# Surrogate-model predictions for known or invented materials

Ga-Rh compound GaRh₃ (space group I4/mmm, no. 139)
functional: ML-r²SCAN
plasma frequency: 3.8 eV

Pr-Hf-Ga-Pd compound PrHf₂Ga₂Pd₄ (space group I4̄2m, no. 121)
functional: ML-r²SCAN
plasma frequency: 2.5 eV

SrNa2GaTe4 (space group I4/mmm)
functional: ML-r²SCAN
plasma frequency: 3.4 eV

Na-Ca-Y-Zn compound Na₁₀Ca₆Y₃Zn (space group Pca2₁, no. 29)
functional: ML-r²SCAN
plasma frequency: 2.3 eV

La-Cu-Ga-Al compound La₂CuGa₄Al₃ (space group P4̄m2, no. 115)
functional: ML-r²SCAN
plasma frequency: 3.3 eV

SrY₁₅CoAs₂P₁₂ (space group C2, no. 5)
functional: ML-r²SCAN
plasma frequency: 1.3 eV

zirconium niobium carbide (Zr₂NbC₂) (space group C2/m, no. 12)
functional: ML-r²SCAN
plasma frequency: 3.4 eV

manganese indium rhenium nitride (Mn₄InReN₂) (space group P6̄m2, no. 187)
functional: ML-r²SCAN
plasma frequency: 2.4 eV